## Li₄TeO₄ (C2/m)
ML-HSE06 results
predicted VBM–CBM gap: 3.46 eV